# Machine-learning estimates for materials that may not exist (not simulated directly)

Task: estimate the ML-r²SCAN result for Cu2Fe3Zr (P4/mmm).
Answer: Drude plasma frequency 4.23 eV

Task: estimate the ML-r2SCAN with HSE06's shift result for amorphous Al2O3-doped SnO2 (8.1 mol% Al2O3) (remark: a learned potential made the glass; this method failed a lab check).
Answer: estimated optical gap E_opt from Tauc extrapolation 2.38 eV

Task: estimate the ML-r²SCAN result for the (130) surface of C5H9N2O8Tb (C2221).
Answer: surface energy γ 0.38 J/m2

Task: estimate the ML-r2SCAN+rVV10 result for CPtZr3 (Pnma).
Answer: compression modulus 172 GPa

Q: What does ML-r2SCAN+rVV10 give for a film of cubic Ag3PO4(110) on monoclinic Ga2O3(100) (remark: this method failed a lab check)?
A: The ideal work of separation is 0.89 J/m2.

Q: What does ML-r2SCAN with HSE06 band edges give for InP(110) contacted by Ir2Si (remark: this method failed a lab check)?
A: The n-type Schottky barrier height is 0.28 eV.

Task: estimate the ML-r²SCAN result for CaIr2Si2 (Pnma).
Answer: estimated bandgap energy 0.00 eV

Task: estimate the ML-HSE result for a-Te47As45Ge8 (remark: a learned potential made the glass).
Answer: estimated band gap excluding tail states 1.40 eV

Q: What does ML-r2SCAN+rVV10 give for TbY2SiAg3Ge2Se12 (I-4)?
A: The compression modulus is 56 GPa.

Q: What does ML-r2SCAN with HSE06 band edges give for the point defect K_Ba in Ba2Bi2O5 (P21/c) (in the growth that favours it most) (remark: further charges may be stable)?
A: The formation energy with the Fermi level at midgap is -0.02 eV.

Task: estimate the ML-r2SCAN+rVV10 result for a film of Pt(111) on MoB2(01−12) (remark: this method failed a lab check).
Answer: ideal work of separation 4.16 J/m2

Q: What does ML-r2SCAN+rVV10 give for K9ReH6I6 (P2/c)?
A: The estimated bandgap energy is 1.61 eV.